ML estimates for real and hypothetical materials.

When rubidium arsenate in Cmce is calculated with ML-DFT-r2SCAN, the cohesive energy is 3.90 eV per atom. We ran ML-r²SCAN+rVV10 with HSE06 band edges on P63/mmc NiSb(10-10) on Fddd Ag2SeO4(011) (remark: this method failed a lab check) and found that its φ_Bp is 1.48 eV. When (O₂)LiF₅ in Cmmm is calculated with ML-r²SCAN+rVV10, the predicted band-gap deformation potential dE_g/d ln V is -0.02 eV. When calcium stannate in R3̄c is calculated with ML-DFT-r2SCAN, the hole polaron binding energy is 285 meV.